Machine-learning estimates, not calculations

## hexagonal AlB<sub>2</sub> (10-12) grown on rhombohedral NiS (11-20)
estimated r2SCAN+rVV10 results
interface separation energy: 1.92 J/m^2

## cubic HfW<sub>2</sub> (111) grown on hexagonal Re (10-10)
estimated r2SCAN+rVV10 results
interface separation energy: 6.37 J/m^2

## orthorhombic Ba<sub>2</sub>ZnAs<sub>2</sub> (110) grown on orthorhombic ZnGeN<sub>2</sub> (100)
estimated r2SCAN+rVV10 results
interface separation energy: 0.99 J/m^2

## cubic SrMg (100) grown on orthorhombic TiGe<sub>2</sub> (010)
estimated r2SCAN+rVV10 results
interface separation energy: 2.1 J/m^2